Estimated by a model fitted to DFT

3C-SiC (space group F-43m), F–Ag complex (F_i–Ag_C)
functional: surrogate HSE06
binding energy of the complex (positive means attraction) for (Ag_C-F_i)′ from Ag_C× + F_i′: 1.32 eV

rhombohedral LaAlO3 (space group R-3c), Mn on La's site next to a vacancy of La
functional: ML-HSE06
binding energy of the complex (positive means attraction) for (Mn_La-V_La)• from Mn_La• + V_La×: 0.87 eV